At the ML-hybrid DFT (HSE06) level, YGe₃N₃ in P3̄1m, trigonal shows a high-frequency dielectric constant ε∞ of 7.61.

According to ML-DFT (r2SCAN), LiInF4 in Pbcn has a high-frequency dielectric constant ε∞ of 2.29.

According to ML-DFT (r2SCAN), HoCd₃Bi₄IO₁₀ in P1, triclinic has a high-frequency dielectric constant ε∞ of 5.24.

According to ML-DFT (r2SCAN), TlInTe₂ in P2/m, monoclinic has a r2SCAN high-frequency relative permittivity of 10.3.

According to ML-hybrid DFT (HSE06), K₃BaCu₇S₆ in C2/m, monoclinic has a high-frequency dielectric constant ε∞ of 5.59.

At the ML-r2SCAN and r2SCAN+rVV10 level, Sr4SBr6 in P63mc shows a high-frequency dielectric constant ε∞ of 3.41.

According to ML-HSE06, on the structure from r2SCAN+U, TlCr₃(BO₃)₄ in R32, rhombohedral has a high-frequency dielectric constant ε∞ of 4.15.

According to ML-hybrid DFT (HSE06), Ag₂HgBr₄ in P4̄2m, tetragonal has a high-frequency dielectric constant ε∞ of 4.05.

According to ML-DFT (r2SCAN), Be2ZnSi3P6 in C2 has a r2SCAN high-frequency relative permittivity of 9.1.

At the ML-r2SCAN and HSE06 level, Sr₂CoN₂ in C2/m, monoclinic shows a high-frequency dielectric constant ε∞ of 6.29.

According to ML-DFT (r2SCAN), CsCO₂F in P2₁/m, monoclinic has a r2SCAN high-frequency relative permittivity of 2.16.

At the ML-B3LYP level, In₂TeS₂ in I4₁md, tetragonal shows a high-frequency dielectric constant ε∞ of 5.22.